* amorphous HfSiO4 covered by Ga3Hf: ML-r2SCAN (remark: a learned potential made the glass) unrelaxed work of separation 0.59 J/m2
* Ti3O3N2 (space group Cm, #8), tantalum substituting for titanium (Ta_{Ti}): ML-r²SCAN with HSE06 band edges (remark: further charges may be stable) (−/0) charge transition level above the VBM 3.02 eV